| crystal | symmetry | case | theory | result |
|---|---|---|---|---|
| Hf2Mo2N | Fd-3m | V_Hf (q = 0), Hf-rich | ML-r²SCAN | formation energy 4.21 eV |
| C16H26Cl4S2O8Pd | P-1 | - | ML-r2SCAN+rVV10 | hole mass 15.2 m_e |